Machine-learning estimates, not calculations

According to surrogate HSE06, Hf substituting for W paired with the Re-on-W substitution at nearest-neighbour distance in 2H-WSe2 in P63/mmc has a binding energy of the 0 complex of 0.52 eV.
At the estimated HSE06 level, a complex of Hf substituting for Al and In in place of one Al atom in wurtzite AlN shows a binding energy for Hf_Al(0) + In_Al(0) → Hf_Al–In_Al(0) of 0.14 eV.
At the estimated HSE06 level, As on O's site next to N on O's site in bixbyite In2O3 (remark: shallow levels aren't counted) shows a ε(+5/+4) referenced to the valence band edge of 0.18 eV.
At the ML-predicted HSE06 level, the As_Si-F_O pair in zircon (ZrSiO4) (remark: shallow levels aren't counted) shows a 0/-2 level relative to the VBM of 5.65 eV.
At the ML-HSE06 level, Be replacing a Hf atom next to a Na atom at an interstitial site in monoclinic HfO2 shows a binding energy of the pair in charge state +1 of 1.25 eV.
At the ML-predicted HSE06 level, the Ba_Zr-Li_Zr pair in monoclinic ZrO2 shows a binding energy of the pair in charge state -3 of 1.52 eV.
At the surrogate HSE06 level, a complex of one As atom in place of a host In atom and the Al-on-Ga substitution at nearest-neighbour separation in InGaZnO4 in P2/m (an ordered alloy) shows a complex binding energy for total charge +2 of 0.02 eV.
At the ML-estimated HSE06 level, vacancy-assisted H on Si sites (with V_Si), q = -2 in SiC (4H) shows a migration barrier of 3.77 eV.
According to ML-estimated HSE06, a complex of a germanium atom occupying a zirconium site and silicon on the oxygen site in Hf0.5Zr0.5O2 in hafnia's polar orthorhombic form, with Hf and Zr in alternate (001) planes (remark: shallow levels aren't counted) has a +6/+4 thermodynamic level (from VBM) of 1.96 eV.
According to ML-estimated HSE06, Cl on N moving with a neighbouring V_N carrying total charge +1 in GaN in P63mc (wurtzite) has a long-range migration barrier of 4.42 eV.
At the ML-HSE06 level, Si at a site normally held by Ti and the Te-on-O substitution on neighbouring sites in tetragonal SrTiO3 in I4/mcm shows an equilibrium binding energy at the conduction band's bottom of 0.34 eV.
At the ML-estimated HSE06 level, a complex of Si at a B site and substitutional Sr on the B sublattice in h-BN in P63/mmc shows a stabilization energy of the pair in Si_B(+1) + Sr_B(-1) → Si_B–Sr_B(0) of 1.55 eV.